Estimates, from a fitted model

ML-estimated Debye temperature [K]
Sc6InNi2Bi5Te2: 223
SrBi2Au: 145
Mg(MnCo)6: 435
As6Ce3Pt20: 214
NbSiRu (space group Ima2): 366
Ni2AgS2: 267
BrIrGe (space group Pnma): 254
Eu4Hf2SO13: 393